| Crystal | Space group | Method | Effective mass of holes [m₀] |
|---|---|---|---|
| Cs2KAl3F12 | #166 | ML-r2SCAN meta-GGA | 17.9 |
| Zn2OSe | #129 | ML-r2SCAN+rVV10 | 0.68 |